Estimates for ideal, clean interfaces

{"formula": "Fm-3m YSe(100) on Cc Cu2SiSe3(010)", "xc": "estimated r²SCAN+rVV10", "remark": "this method failed a lab check: work of separation", "ideal work of separation [J m-2]": 1.3}
{"formula": "IrO2(101) deposited on Mo2GaC(0001)", "xc": "estimated r²SCAN+rVV10", "ideal work of separation [J m-2]": 5.1}
{"formula": "La(001)/BaF2(110) stack", "xc": "estimated r²SCAN+rVV10", "remark": "this method failed a lab check: a work of adhesion's change between two substrates", "ideal work of separation [J m-2]": 0.7}
{"formula": "I-43m Ca4Al6O13(100) on Fm-3m BaS(100)", "xc": "estimated r²SCAN+rVV10", "ideal work of separation [J m-2]": 0.9}
{"formula": "ThRh3(111) deposited on Ti2O(0001)", "xc": "estimated r²SCAN+rVV10", "ideal work of separation [J m-2]": 5.3}
{"formula": "LaNi2(110) deposited on Nb(110)", "xc": "estimated r²SCAN+rVV10", "ideal work of separation [J m-2]": 3.3}
{"formula": "Cmcm NbB(010) on I41md NbAs(001)", "xc": "estimated r²SCAN+rVV10", "ideal work of separation [J m-2]": 4.3}
{"formula": "CrB4(001) deposited on ZrNi3(0001)", "xc": "estimated r²SCAN+rVV10", "ideal work of separation [J m-2]": 5.1}
{"formula": "Nb5Si3(100) deposited on Pt(100)", "xc": "estimated r²SCAN+rVV10", "ideal work of separation [J m-2]": 5.7}
{"formula": "I4mm BaSrTi2O6(110) [perovskite (100)] on Fm-3m BaTe(100)", "xc": "estimated r²SCAN+rVV10", "ideal work of separation [J m-2]": 0.6}
{"formula": "Fm-3m YSb(100) on Pmc21 ScAlN2(010) [wurtzite (10-10)]", "xc": "estimated r²SCAN+rVV10", "remark": "this method failed a lab check: work of separation", "ideal work of separation [J m-2]": 1.2}
{"formula": "V3Sb(100) deposited on Rb2TeCl6(110)", "xc": "estimated r²SCAN+rVV10", "remark": "this method failed a lab check: work of separation", "ideal work of separation [J m-2]": 1.3}
{"formula": "PdGe(111) deposited on MgGeAs2(110)", "xc": "estimated r²SCAN+rVV10", "remark": "this method failed a lab check: work of separation", "ideal work of separation [J m-2]": 1.5}
{"formula": "Nb3Au(100) deposited on NiB(010)", "xc": "estimated r²SCAN+rVV10", "ideal work of separation [J m-2]": 3.6}
{"formula": "RbErO2(0001) deposited on K3P(10-10)", "xc": "estimated r²SCAN+rVV10", "ideal work of separation [J m-2]": 0.5}
{"formula": "NdMg2(110) deposited on B6As(10-11)", "xc": "estimated r²SCAN+rVV10", "remark": "this method failed a lab check: work of separation", "ideal work of separation [J m-2]": 3}
{"formula": "Pt2Si3(0001) deposited on Ag2BaSnS4(010)", "xc": "estimated r²SCAN+rVV10", "remark": "this method failed a lab check: work of separation", "ideal work of separation [J m-2]": 0.9}
{"formula": "Nb5Te4(110) deposited on MoGe2(001)", "xc": "estimated r²SCAN+rVV10", "ideal work of separation [J m-2]": 1.5}
{"formula": "TaO2(100) deposited on Al6Ge5(10-11)", "xc": "estimated r²SCAN+rVV10", "remark": "this method failed a lab check: work of separation", "ideal work of separation [J m-2]": 1.3}
{"formula": "HfB2(11-20) deposited on Au(110)", "xc": "estimated r²SCAN+rVV10", "ideal work of separation [J m-2]": 3.2}
{"formula": "K2Se3(110) deposited on ZrS2(0001)", "xc": "estimated r²SCAN+rVV10", "ideal work of separation [J m-2]": 0.3}
{"formula": "MgPd(110) deposited on NdB3O6(10-1)", "xc": "estimated r²SCAN+rVV10", "remark": "this method failed a lab check: work of separation", "ideal work of separation [J m-2]": 0.8}
{"formula": "ThGe(100) deposited on VIr3(100)", "xc": "estimated r²SCAN+rVV10", "ideal work of separation [J m-2]": 4}
{"formula": "VB(010) deposited on La4O4Se3(100)", "xc": "estimated r²SCAN+rVV10", "remark": "this method failed a lab check: work of separation", "ideal work of separation [J m-2]": 1.7}